Surrogate-model predictions

HfGe2 (001) [Cmcm]/Cr2AlC (0001) [P63/mmc] stack
functional: ML-predicted r2SCAN+rVV10
work of separation: 4.14 J/m2

Tc (10-11) [P63/mmc]/Ru (10-10) [P63/mmc] stack
functional: ML-predicted r2SCAN+rVV10
work of separation: 5.84 J/m2

ScGe (111) [Cmcm]/BaWO4 (101) [I41/a] stack
functional: ML-predicted r2SCAN+rVV10
remark: this method failed a lab check: work of separation
work of separation: 0.72 J/m2

LaMg3 (100) [Fm-3m]/TaON (100) [P21/c] stack
functional: ML-predicted r2SCAN+rVV10
remark: this method failed a lab check: work of separation
work of separation: 2.33 J/m2